Predictions of a model fitted to DFT for known or invented materials.

When Al on Sn's site in TiSn2O4 (space group P42/mbc) is calculated with ML-HSE06 (remark: further charges may be stable), the (0/-1) level relative to the valence band maximum is 1.8 eV.

We ran ML-HSE06 on amorphous Sc–Sr–Si–O (18.5 at.% Sc, 14 at.% Sr, 8.6 at.% Si and 58.9 at.% O) (remark: a learned potential made the glass) and found that its estimated electronic gap counting tail states is 5.1 eV.